Throughout this document, values are a machine-learned model's estimates of what the named functional would produce, not calculations or measurements. Some random noise has been added.

The interfacial dopant segregation energy that estimated r2SCAN meta-GGA assigns to an interface between Ti3Pd5 and Si (110) containing the N_i defect (remark: an idealized interface) is -1.4 eV.
In the case of the vacancy-Ag pair (V(O)–Ag(Mg)) in MgO (Fm-3m), the binding energy (positive if they attract) (between neutral defects) from estimated HSE06 hybrid DFT is about 5.3 eV.
The predicted pair binding energy (neutral defects, positive = bound) for substitutional C on the B site adjacent to substitutional Br on the As site in cubic BAs, using estimated HSE06 hybrid DFT, is 1.1 eV.
System: Bi on Ge's site next to interstitial S in zinc-blende SiGe (F-43m, an ordered alloy); functional: estimated HSE06 hybrid DFT; binding energy (positive if they attract) (between neutral defects): 0.9 eV.
Our estimated r2SCAN+rVV10 estimate of the relaxed work of separation (impurity left on the energetically preferred surface) for the Co (0001)/Al-terminated V2AlC (0001) (211 MAX structure) interface with 9.9 atoms/nm² of C (remark: this method has passed no lab check, and failed one on pairs that react) is 2.6 J m⁻².
Density functional theory with estimated HSE06 hybrid DFT puts the association energy (neutral pair from neutral constituents, energy released on pairing) for the O(Ge)-N(i) complex in zinc-blende SiGe (F-43m, alloy in an ordered configuration) at about 2.8 eV.
When substitutional P on the Ge site placed at the a-Ho0.7Si0.3O1.41N0.16-on-Ge (100) interface (remark: an idealized interface; a learned potential made the glass) is treated with estimated r2SCAN meta-GGA, the segregation energy (dopant energy at the best interface site minus that inside the semiconductor) is about -1.35 eV.
When Mo (110) on TaN-terminated Ta2N (10-11) (ε-Fe2N structure) with S at 10.6 atoms per nm² where the two meet (remark: this method has passed no lab check, and failed one on pairs that react) is treated with estimated r2SCAN+rVV10, the interfacial work of separation (both surfaces relaxed, impurity retained by the one that binds it more strongly) is 1.6 J m⁻².
With estimated HSE06 hybrid DFT, the pair binding energy (energy cost of separating the pair) for neutral pair from neutral constituents for Sn on In's site next to interstitial Nb in CuAu-I ordered InGaAs2 (P-4m2, an ordered alloy) is 0.3 eV.
Estimated r2SCAN meta-GGA | the Zr5Si3 (Mn5Si3 type)/Si (111) heterointerface hosting substitutional Sn on the Si site (remark: an idealized interface) | interface segregation energy | -0.4 eV
